compound, theory, remark, barrier height ΦBn [eV]
ScRh on diamond (001), ML-r2SCAN with HSE06 band edges, this method failed a lab check, 4.3
LaPt5 on AlN (0001), ML-r2SCAN with HSE06 band edges, this method failed a lab check, 3.0
Pt2Ge on ZnO (000-1), ML-r2SCAN with HSE06 band edges, this method failed a lab check, 0.3
Cr3Si on GaN(10-10), ML-r2SCAN with HSE06 band edges, this method failed a lab check, 0.9
Nb3Te on Ga2AsP (110), ML-r2SCAN with HSE06 band edges, this method failed a lab check, 1.1
VGe2 on β-Ga2O3 (100), ML-r2SCAN with HSE06 band edges, this method failed a lab check, 0.6
ScAs on Ga2AsP (110), ML-r2SCAN with HSE06 band edges, this method failed a lab check, 1.1
HfAl3 on N-terminated diamond (001), ML-r2SCAN with HSE06 band edges, this method failed a lab check, 3.2
PtCoO2 on CdTe (001), ML-r2SCAN with HSE06 band edges, this method failed a lab check, 0.7
Pd2Ga on Cd2SeTe (110), ML-r2SCAN with HSE06 band edges, this method failed a lab check, 0.0
ScP on α-Ga2O3(0001), ML-r2SCAN with HSE06 band edges, this method failed a lab check, 0.4
"Co2Si on Si(001), with segregated Zn", ML-r2SCAN with HSE06 band edges, this method failed a lab check, 0.6